Estimated by a model fitted to DFT

Task: estimate the ML-estimated HSE06 result for Mg on Hf's site next to a vacancy of O in hafnon, HfSiO4 (remark: shallow levels aren't counted).
Answer: ε(+2/0) − E_V 0.51 eV